Estimates, from a fitted model

# ML-estimated bandgap [electronvolts]; ML-estimated thermal expansion coefficient [10⁻⁶/K]; ML-estimated Debye temperature [kelvin]; ML-estimated fusion temperature [kelvins]
Pd0.03Pt0.97Se2: 0.93 10.7 205 1300
AlAs0.47P0.53 (F-43m): 2.17 3.9 447 2200
RbCo2BCl1.5Br0.5O3 (R32): 3.76 16.7 247 1100
SiAg2S3 (Cmc21): 2.78 9.4 222 1000
Cs2NaSbBr6: 2.49 35.4 138 840
Dy6PBrO10: 4.90 10.8 378 2200
ordered LiSn0.5Ge0.5S2: 2.40 14.5 284 1100
Cd0.19Hg0.81Te: 0.12 4.8 140 940
GeNaP: 1.25 17.6 353 970
InAg1.75Sb5.73Gd0.02Se11: 0.94 17.9 172 840
Cs3TaTl11Te18: 0.76 25.5 102 760
RbPrGeS4: 3.21 18.1 211 1300
Cu2.06Zn1.02Ge0.57Si0.41Se3.84Te0.16: 1.53 9.8 267 1200
Li1.95K0.05Te: 3.18 28.1 272 1300
In2ZnSe3.33O0.67: 1.82 8.8 209 1300
Lu4In2Pb4S13: 1.65 12.2 218 1400
KSnAuS2.55Se0.45: 2.19 25.3 152 880
S2Ir0.95Cr0.05: 0.84 7.6 311 1600
Cd0.93Mg0.07S (P63mc): 2.59 3.8 218 1600
Nd4In3Br9O33: 4.73 26.3 266 870
Nd7BP2O17: 5.60 9.4 412 2100
Mg2TaN3: 2.44 8.8 544 2100
Sc0.04Ga0.96N: 3.41 4.2 611 2200
Na0.05K0.95TbSe4: 1.70 20.3 210 1200
Co0.2Ni0.8Br2: 2.74 23.1 163 860
Na0.4K1.6Mg2Be3F12: 10.90 19.6 467 1000
LaVZn2O6: 2.89 9.6 387 1500
Cd0.49Zn0.51Se: 2.09 6.1 220 1500
BaCuS2: 1.46 15.8 267 1300
InMo4O8: 1.08 6.8 425 1800
CuMg2Se7Si2: 2.33 10.2 245 1100
MoW2O6 (P-6m2): 0.87 4.8 488 2000